PdIr3Y4 (space group P4/mmm, No. 123) / ML-DFT-r2SCAN / minimum plasma energy ħω_p 4.24 eV
Ni7Rh3 (space group Pmm2) / ML-DFT-r2SCAN / minimum plasma energy ħω_p 4.58 eV